Estimated by a model fitted to DFT

Pnma ZrGe(001)/Fm-3m Li2Te(111) | surrogate r2SCAN+rVV10 (remark: this method failed a lab check: work of separation) | work of separation 0.81 J/m^2
P63/mmc Mg(10-11) on Fm-3m NdTe(100) | surrogate r2SCAN+rVV10 | work of separation 0.91 J/m^2
R-3 SbI3(01-12) on P42/mmc PtS(112) | surrogate r2SCAN+rVV10 | work of separation 0.72 J/m^2
Fm-3m Ag(110)/F-43m LiAlGe(110) | surrogate r2SCAN+rVV10 (remark: this method failed a lab check: work of separation) | work of separation 1.61 J/m^2
Ce(001)/AlN(10−10) | surrogate r2SCAN+rVV10 (remark: this method failed its lab check) | work of separation 2.24 J/m^2
Pm-3m MgAu(100)/Pmc2_1 AlInN2(110) [wurtzite (10-10)] | surrogate r2SCAN+rVV10 (remark: this method failed a lab check: work of separation) | work of separation 1.99 J/m^2
Pm-3m BaMoO3(110)/Fm-3m VH2(110) | surrogate r2SCAN+rVV10 | work of separation 2.39 J/m^2
P2_1/m HfTe3(001)/Im-3m K(100) | surrogate r2SCAN+rVV10 | work of separation 1.01 J/m^2
P6_3/mmc La(0001)/I4/mmm HfH2(101) | surrogate r2SCAN+rVV10 | work of separation 1.92 J/m^2
P-6m2 TaN(11-20)/P6_3/mcm Nb5N6(10-12) | surrogate r2SCAN+rVV10 | work of separation 2.76 J/m^2
Fm-3m Ir2P(110)/Cmc2_1 Si2N2O(100) | surrogate r2SCAN+rVV10 (remark: this method failed a lab check: work of separation) | work of separation 2.32 J/m^2
Fd-3m LaRu2(111) on Fm-3m HfO2(111) | surrogate r2SCAN+rVV10 (remark: this method failed a lab check: work of separation) | work of separation 1.38 J/m^2
Pm-3m YbIn(100) on Im-3m W(111) | surrogate r2SCAN+rVV10 | work of separation 3.44 J/m^2
P4/mmm CoPt(101)/P-3m1 BaMg2As2(10-11) | surrogate r2SCAN+rVV10 (remark: this method failed a lab check: work of separation) | work of separation 1.43 J/m^2
Cmcm BaPd(010)/P-31m Ta2N(11-2-1) | surrogate r2SCAN+rVV10 | work of separation 1.41 J/m^2
P6_3/mmc AlTi4N3(0001)/F-43m GaP(111)A | surrogate r2SCAN+rVV10 (remark: this method failed a lab check: work of separation) | work of separation 3.13 J/m^2